Surrogate-model predictions

At the ML-r²SCAN+rVV10 level, I4/mmm In(110) on P4/nmm AcOCl(001) (remark: this method failed a lab check: work of separation) shows a work per unit area to separate the interface into two free surfaces of 0.25 J m-2.

According to ML-r²SCAN+rVV10, PbS (110) on LiRhO2 (10-14) has a work per unit area to separate the interface into two free surfaces of 1.25 J m-2.

According to ML-r²SCAN+rVV10, Pm-3m MgAu(100) on Fddd TiSi2(010) has a work per unit area to separate the interface into two free surfaces of 2.28 J m-2.

According to ML-r²SCAN+rVV10, calcite-type CaCO3 (10−14) covered by Ce (001) (remark: this method failed a lab check: a work of adhesion's change between two substrates) has a reversible work per unit area to separate the interface into two free surfaces of 0.81 J m-2.

According to ML-r²SCAN+rVV10, P6/mmm SrPd5(11-21) on I4/mcm Mo5Si3(101) has a work per unit area to separate the interface into two free surfaces of 3.99 J m-2.

According to ML-r²SCAN+rVV10, WC (11-20) on CuGaSe2 (103) (remark: this method failed a lab check: work of separation) has a work per unit area to separate the interface into two free surfaces of 2.44 J m-2.

According to ML-r²SCAN+rVV10, W5Si3 (100) on YGa2 (11-20) has a work per unit area to separate the interface into two free surfaces of 2.45 J m-2.

At the ML-r²SCAN+rVV10 level, Im-3m Cr(100) on P63/mmc Sc2O2S(0001) (remark: this method failed a lab check: work of separation) shows a work per unit area to separate the interface into two free surfaces of 1.82 J m-2.